Estimated by a model fitted to DFT

η′-Cu$_{6}$Sn$_{5}$(001)/bcc Li(110) interface by surrogate r2SCAN+rVV10 -> ideal work of separation 1.92 J/m^2